# Properties predicted by machine learning (not calculations)

We ran ML-DFT-r2SCAN on MgInSi (F-43m) and found that its elastic constant (C44) is 20.8 GPa.
When RbBa2VAs2S23 (P-1) is calculated with ML-r2SCAN and HSE06, the elastic constant (C44) is 9.3 GPa.
When Ti3Co2Ni16Pb6 (Cmmm) is calculated with ML-DFT-r2SCAN, the elastic constant (C44) is 46.8 GPa.
When La2Hf2Zn3Mo2Au (P4mm) is calculated with ML-DFT-r2SCAN, the elastic constant (C44) is 36.3 GPa.
We ran ML-DFT-r2SCAN on ZrBe5 (P6/mmm) and found that its elastic constant (C44) is 138.4 GPa.
When CaMg3Au (P21/m) is calculated with ML-DFT-r2SCAN, the elastic constant (C44) is 26.9 GPa.
We ran ML-r2SCAN+rVV10 and r2SCAN on GeSb2Te (R3m) and found that its elastic constant (C44) is 22.3 GPa.
When RhAuZn (F-43m) is calculated with ML-DFT-r2SCAN, the elastic constant (C44) is 53.1 GPa.
When Cs6Cu2Te4As2Se9 (Cm) is calculated with ML-r2SCAN+rVV10, the elastic constant (C44) is 8.4 GPa.
When SrGd2CuO5 (P4/mbm) is calculated with ML-DFT-r2SCAN, the elastic constant (C44) is 49.3 GPa.
When F8PdAu2 (C2/m) is calculated with ML-DFT-r2SCAN, the elastic constant (C44) is 17.4 GPa.
We ran ML-DFT-r2SCAN on La6PdZn (I4/mmm) and found that its elastic constant (C44) is 21.1 GPa.
When Zr2RhIr (Cmcm) is calculated with ML-DFT-r2SCAN, the elastic constant (C44) is 72.7 GPa.
We ran ML-DFT-r2SCAN on BaSrLi2S2F2 (P4mm) and found that its elastic constant (C44) is 32.2 GPa.
When Ti6Ni16Y7 (Fm-3m) is calculated with ML-DFT-r2SCAN, the elastic constant (C44) is 49.9 GPa.
When LaCuZn (P-6m2) is calculated with ML-DFT-r2SCAN, the elastic constant (C44) is 12.8 GPa.